Machine-learning estimates, not calculations

1. monoclinic zirconia (P2₁/c), defect pair of a Sc-for-Zr substitution and Co at an interstitial site: ML-estimated HSE06 E_b (energy released on pairing) for E_F = E_v + E_g/2 0.72 eV
2. h-BN (P63/mmc), In on B's site next to interstitial Mn: ML-HSE06 (remark: shallow levels aren't counted) (+2/+1) thermodynamic transition level above the valence band edge 1.61 eV